Estimates, from a fitted model

For each compound: ML-estimated tensile modulus [GPa]; ML-estimated room-temperature thermal conductivity [W/(cm K)]; ML-estimated formation enthalpy [eV/atom]; ML-estimated volume per atom [Å³/atom]
Ba0.92Ni4Sb9Sn3: 108 0.134 -0.32 23
CaYbFe2H3Pd: 101 0.0373 -0.46 13.0
Be2SnSi0.6Ge0.4As4: 117 0.121 -0.21 20
Ni4Sb7.6Sn4.4: 105 0.248 -0.23 23
Hf0.1Ti0.9: 120 0.163 -0.04 18.1
La3B2C3: 131 0.127 -0.52 16.7
W4N3: 459 0.240 -0.27 11.0
Hf3 N1 Sn1: 185 0.102 -1.05 17.5
Hf0.9Zr0.1Ga2: 169 0.183 -0.51 17.4
Al5 Co4 Pt1: 238 0.476 -0.67 12.3
MgZrS3: 89 0.0225 -1.76 21
Sc1 Sn3: 49.6 0.271 -0.45 24
CdTiZr2Sb2: 139 0.070 -0.71 21
BeSe0.38Te0.62: 110 0.294 -0.65 20
Hf1 Nb1 V1: 91 0.149 -0.06 18.3
CeAl0.69Si1.31: 123 0.0252 -0.71 22